These calculated values have been blurred a little, so none is exact

Formula; System; Method; Remark; Result
monoclinic HfO2; nearest-neighbor pair of S replacing an O atom and a S_O substitution; approximate HSE06; "S_O–S_O(+6) may not be converged; the host may rearrange around S_O–S_O(+6); a level of S_O–S_O may be missing"; transition level for +6/+4 relative to the VBM 1.83 eV
4H-SiC; Ga_Si-C_i complex; approximate HSE06; -; E(0/-1) − E_VBM 2.42 eV